cubic TiRu(110)/cubic ZnS(100) interface; ML-r2SCAN+rVV10 with HSE06 band edges (remark: this method failed a lab check); electron barrier 1.53 eV
AlAs<sub>1−x</sub>Sb<sub>x</sub> (x = 0.875)/In<sub>0.1875</sub>Al<sub>0.3125</sub>Ga<sub>0.5</sub>As<sub>0.375</sub>Sb<sub>0.625</sub>, coherently strained to (110)-oriented GaSb; ML-HSE06 + spin-orbit coupling (remark: this method failed a lab check); hole barrier from the first layer into the second -0.22 eV
cubic MgAl<sub>2</sub>O<sub>4</sub>(110)/cubic BaSnO<sub>3</sub>(110) heterostructure; ML-r2SCAN+rVV10 with HSE06 band edges; valence offset (film less substrate) -0.12 eV
cubic RuAl(110)/tetragonal Ba<sub>3</sub>In<sub>2</sub>O<sub>6</sub>(001) interface; ML-r2SCAN+rVV10 (remark: this method failed a lab check); work of separation 1.23 J/m²
ordered Zr<sub>0.375</sub>Ti<sub>0.625</sub>N [R-3m, #166]; ML-r2SCAN; estimated band gap 0.00 eV
Ba<sub>4</sub>Nd<sub>2</sub>AlSb<sub>3</sub>O<sub>16</sub> [P3c1, #158], neutral V<sub>O</sub>, oxygen-rich environment; ML-r2SCAN; formation energy 3.78 eV
bcc Cr(100)/rhombohedral Sr<sub>3</sub>P<sub>2</sub>O<sub>8</sub>(0001) interface; ML-r2SCAN+rVV10 (remark: this method failed a lab check); work of separation 0.53 J/m²
Zr<sub>4</sub>GeTe<sub>5</sub> [R-3m, #166]; ML-r2SCAN+rVV10; estimated band gap 0.00 eV
IrO₃Sb [P2/c, no. 13]; ML-r2SCAN; estimated band gap 0.06 eV
TiNi2Ga on CdSe(10-10); ML-r2SCAN; interface energy 0.37 J/m²
defect chalcopyrite ZnAl<sub>2</sub>Te<sub>4</sub>(100)/orthorhombic Ta<sub>3</sub>N<sub>5</sub>(023) interface; ML-r2SCAN+rVV10 (remark: this method failed a lab check); work of separation 0.34 J/m²
amorphous Nb62Fe38 oxide; ML-r2SCAN (remark: a learned potential made the glass); static dielectric constant 21.4